Wherever a method is named below, the value is a machine-learned estimate of what it would give, not a calculation or measurement. Some random noise has been added.

Entry for ZrO2-terminated BaZrO3(001) (cubic perovskite type) covered first with hydrogen at 6.3 atoms per nm² and then with TiAl(101) (remark: not checked against measurements): ML-predicted DFT-r2SCAN work of separation = about 0.6 J m-2.
Turning to the Fe(110)/Zr-terminated ZrB2(0001) (aluminium diboride type) junction incorporating a sheet density of 7.7e14 chlorine atoms per cm² (remark: not checked against measurements), the ML-predicted DFT-r2SCAN relaxed work of adhesion amounts to 0.2 J m-2.
For the zirconium–arsenic complex (Zr_Si–As_Si) in hafnon (HfSiO4), the ML-predicted DFT-HSE06 pairing energy for neutral pair from neutral constituents (> 0 is attractive) is 0.6 eV.
This section concerns a vacancy of Zn next to Mo on Zn's site in ZnTe (F-43m), whose complex binding energy (neutral defects, energy cost of separating the pair) in ML-predicted DFT-HSE06 is about 2.0 eV.
Entry for interstitial vanadium at the interface of Ge(110) with an overlayer of CuGa2 (relaxed from COD 1524302) (remark: an idealized interface): ML-predicted DFT-r2SCAN segregation energy (dopant energy at the best interface site minus that inside the semiconductor) = -3.0 eV.
